Fe(110)/MgO(110) by ML-r2SCAN+rVV10 (remark: this method failed a lab check) => contact angle 101 degrees
X1-Gd2SiO5, at T = 300 K by ML-r2SCAN => phononic part of the thermal conductivity 2.13 W/m-K
orthorhombic Mn2O6As (P212121) by ML-r2SCAN+U shifted to the HSE06 gap => ideal PCE at 0.5 μm absorber thickness (direct transitions only) 21.6 %
orthorhombic FeHfSbP (Pmm2) by ML-r2SCAN => volumetric mass density 8.90 g cm⁻³
Nb3Sc2Ge3 (P63/mcm) by ML-r2SCAN => spectral width of the indefinite-permittivity range 0.000 eV
tetragonal K2HI (P4/nmm) by ML-r2SCAN => hole eff. mass (c direction) 5.9 mₑ
Ag2NiF4 (I4/mmm) by ML-r2SCAN shifted to the HSE06 gap => direct absorption onset at α = 1 μm⁻¹ 4.08 eV
tetragonal Hg4TeSeS2 (I-42m) by ML-r2SCAN+rVV10 => CIELAB lightness L* 63.6
tetragonal Au9SrB4 (I4/mcm) by ML-r2SCAN => minimum unscreened plasma energy over polarizations 3.36 eV
tetragonal FeMo14Ta (P4/mmm) by ML-r2SCAN => net spin moment 0.002 Bohr magnetons per atom
La3GaBi2 (Imm2) by ML-r2SCAN => Young's modulus E 67 GPa
P4In5Ga (C2/m) by ML-r2SCAN => minimum unscreened plasma energy over polarizations 2.26 eV
orthorhombic InSc9Sb2 (Pnnm) by ML-r2SCAN => minimum unscreened plasma energy over polarizations 1.60 eV
monoclinic NbOF4 (C2/c) by ML-r2SCAN+rVV10 => cohesive energy (E_coh) 5.21 eV per atom
triclinic MgEr2Sb2Se7 (P-1) by ML-r2SCAN+rVV10 => density of states effective mass of holes 1.19 mₑ
monoclinic AcCeK2Se4 (P2/m) by ML-r2SCAN+rVV10 shifted to the HSE06 gap => estimated E_onset − E_g 0.657 eV
orthorhombic PtLa5Se4 (Pmmm) by ML-r2SCAN+rVV10 => volume-normalized absorption cross section of a small nanosphere in water (700–1350 nm) 15.7 μm²/μm³
orthorhombic YVO8Se2 (Aem2) by ML-r2SCAN + spin-orbit coupling => spin splitting ΔE_VB 0.04 meV
monoclinic GaAgNb2 (P21/m) by ML-r2SCAN => CIELAB lightness L* 78.6
Sr4CaAl5O15 (P4/m) by ML-r2SCAN+U => Poisson's ratio ν 0.271
Mg2CO4 (P4122) by ML-r2SCAN => ω_LO,max 1507 cm-1
tetragonal FeCa2O3I (P4/nmm) by ML-HSE06 => birefringence 0.085
Sr(HSO3)2 (P-1) by ML-r2SCAN+rVV10 and r2SCAN => frequency ω of the strongest infrared-active mode 3002 cm-1
hexagonal CuNaSe (10-10) (P63/mmc), from the bulk band edges by ML-r2SCAN => electron affinity χ 2.93 eV